Values estimated by a neural network for real and hypothetical materials

Calculations on Cmc21 SrBi2Ta2O9(100) on I-42d SiO2(100), fit 2 with ML-r2SCAN+rVV10 with HSE06 band edges yield a hole barrier from SrBi2Ta2O9 into SiO2 of 1.43 eV.
Calculations on C2/m Ga2O3(100) on I-4 InPS4(100) with ML-r2SCAN+rVV10 with HSE06 band edges yield a hole barrier from Ga2O3 into InPS4 of -0.36 eV.